Properties predicted by machine learning for known or invented materials (not calculations)

ML-r2SCAN+rVV10 predicts that Al2Se2S (space group C2/m) (remark: without LO-TO splitting) has a maximum zone-center phonon frequency (no LO-TO splitting) of 490 cm^-1.
ML-DFT-r2SCAN gives Rb3Nb3Al8Cd4O25 (space group Cmc21) (remark: without LO-TO splitting) a maximum zone-center phonon frequency (no LO-TO splitting) of 988 cm^-1.